Throughout this document, values are a machine-learned model's estimates of what the named functional would produce, not calculations or measurements. Some random noise has been added.

Applied to the tantalum(110)/aluminum nitride (11-20) interface after the addition of 3.1 atoms of oxygen per square nanometre (remark: this method failed its lab check), surrogate r²SCAN+rVV10 gives the relaxed separation energy per unit area as 2.23 J/m^2.
The table lists the surrogate r²SCAN+rVV10 relaxed separation energy per unit area for the antimony(0001)/Sr-ended strontium molybdate(IV) (001) interface with 1.14 ML of hydrogen (remark: this method has passed no lab check, and failed one on pairs that react) as 0.61 J/m^2.
[surrogate r2SCAN] The work of adhesion (energy per area to part the interface into relaxed surfaces, leaving the impurity where the energy is lower) for bismuth(0001) on palladium silicide (0001) with 1.2e15 carbon atoms per square centimetre between them (remark: not checked against measurements) is 0.6 J/m^2.
System: the ruthenium(0001)-on-calcium fluoride (111) interface carrying hydrogen at a dose of 1.3e15 cm^-2 (remark: this method failed a lab check: a work of adhesion's change between two substrates); functional: surrogate r²SCAN+rVV10; relaxed separation energy per unit area: about 0.5 J/m^2.
We report the surrogate r²SCAN+rVV10 interfacial work of separation (both surfaces relaxed, impurity retained by the one that binds it more strongly) for the titanium nitride (001)/ruthenium monosilicide (110) boundary decorated with 1/4 ML of chlorine (remark: this method has passed no lab check, and failed one on pairs that react) as about 0.77 J/m^2.
Next is the silver(111)/Al-ended Ti2AlC(0001) interface with an amount of chlorine equivalent to 0.44 ML (remark: this method has passed no lab check, and failed one on pairs that react), where surrogate r²SCAN+rVV10 puts the impurity-modified work of separation at 0.7 J/m^2.
Surrogate r2SCAN interfacial work of separation for a layer of lanthanum(111) on a substrate of hafnium carbide (001) with titanium at a dose of 5.8e14 cm^-2 sandwiched between them (remark: not checked against measurements): 2.1 J/m^2.
Result for titanium monoboride (210) coated with magnesium(0001), with 6.4 atoms of carbon per square nanometre at the boundary (remark: not checked against measurements), surrogate r2SCAN level, relaxed separation energy per unit area: 1.9 J/m^2.
The surrogate r²SCAN+rVV10 impurity-modified work of separation for magnesium(0001) on niobium carbide (001) with manganese at an areal density of 13.6 nm^-2 where the two meet (remark: this method has passed no lab check, and failed one on pairs that react) is 3.1 J/m^2.
Property: relaxed work of separation (cost per unit area of detaching the film, with the impurity on the more favourable face); system: antimony(0001) in contact with Nb-ended niobium diboride (0001) across an interface containing fluorine at a coverage of 1.43 ML (remark: this method has passed no lab check, and failed one on pairs that react); surrogate r²SCAN+rVV10 value: about 0.5 J/m^2.
Question: For molybdenum(110)/lanthanum oxyorthosilicate (-101) with 13.1 atoms of oxygen per square nanometre between film and substrate (remark: not checked against measurements), what is the film-substrate work of separation (including relaxation, with the impurity remaining on the surface where it is more stable) in surrogate r2SCAN? Answer: 0.3 J/m^2.
Surrogate r²SCAN+rVV10 puts the separation energy per unit area (after relaxation, impurity kept on the side that minimizes the energy) for the potassium(110)/titanium nitride (110) stack with carbon at 6.2 atoms per nm² between the layers (remark: this method has passed no lab check, and failed one on pairs that react) at 1.13 J/m^2.
For reference, the surrogate r²SCAN+rVV10 interfacial work of separation (both surfaces relaxed, impurity retained by the one that binds it more strongly) for the interface between hafnium(0001) and polar orthorhombic hafnia-structured zirconia(210) containing 1.3e15 nitrogen atoms per square centimetre (remark: this method failed a lab check: a work of adhesion's change between two substrates) is 1.9 J/m^2.
Entry for an interface holding a sheet density of 1.2e15 oxygen atoms per cm² between magnesium(0001) and titanium nitride (001) (remark: this method has passed no lab check, and failed one on pairs that react): surrogate r²SCAN+rVV10 separation energy per unit area (after relaxation, impurity kept on the side that minimizes the energy) = 2.30 J/m^2.
Turning to tungsten(110) on sodium fluoride (001) with 0.92 ML of manganese trapped beneath the film (remark: not checked against measurements), the surrogate r2SCAN relaxed work of adhesion amounts to 0.62 J/m^2.
